Surrogate-model predictions

1. cubic AgBr(110) on a cubic Ge(100) substrate: ML-predicted r2SCAN+rVV10 work per unit area to separate the interface into two free surfaces 1.16 J m⁻²
2. La(001)/NaTaO3(001) interface: ML-predicted r2SCAN+rVV10 (remark: this method failed a lab check: a work of adhesion's change between two substrates) reversible work per unit area to separate the interface into two free surfaces 1.4 J m⁻²
3. Fd-3m NdMg2(111) on Fm-3m ScB12(111): ML-predicted r2SCAN+rVV10 work per unit area to separate the interface into two free surfaces 3.9 J m⁻²
4. orthorhombic SrNbO3(101) on a cubic CaS(100) substrate: ML-predicted r2SCAN+rVV10 (remark: this method failed a lab check: work of separation) work per unit area to separate the interface into two free surfaces 1.69 J m⁻²
5. Cmcm Hf3AlN(010) on P-3m1 La2O3(0001): ML-predicted r2SCAN+rVV10 (remark: this method failed a lab check: work of separation) work per unit area to separate the interface into two free surfaces 2.04 J m⁻²
6. Pnma Ir2Si(100) on P4/mmm CoPt(001): ML-predicted r2SCAN+rVV10 work per unit area to separate the interface into two free surfaces 5.03 J m⁻²
7. orthorhombic HfTe5(010) on a TiSi2-type RuAl2(001) substrate: ML-predicted r2SCAN+rVV10 (remark: this method failed a lab check: work of separation) work per unit area to separate the interface into two free surfaces 0.91 J m⁻²
8. tetragonal BaNb7O9(001) on a tetragonal Mo2B(211) substrate: ML-predicted r2SCAN+rVV10 work per unit area to separate the interface into two free surfaces 1.85 J m⁻²
9. Ir(111)/VC(001) interface: ML-predicted r2SCAN+rVV10 (remark: this method has passed no lab check, and failed one on pairs that react) reversible work per unit area to separate the interface into two free surfaces 3.09 J m⁻²
10. tetragonal Nb3Si(100) on a rhombohedral MgPdF6(01-12) substrate: ML-predicted r2SCAN+rVV10 (remark: this method failed a lab check: work of separation) work per unit area to separate the interface into two free surfaces 5 J m⁻²
11. Y(0001)/Na2O(111) interface: ML-predicted r2SCAN+rVV10 (remark: this method failed a lab check: a work of adhesion's change between two substrates) reversible work per unit area to separate the interface into two free surfaces 0.67 J m⁻²
12. cubic RuS2(100) on a PbFCl-type NdOCl(001) substrate: ML-predicted r2SCAN+rVV10 work per unit area to separate the interface into two free surfaces 0.94 J m⁻²